Estimated by a model fitted to DFT

Formula, Method, Work of separation W_sep [J/m^2]
LuIr2 (111) (Fd-3m)/ThIr5 (11-21) (P6/mmm), ML-r²SCAN+rVV10, 4.42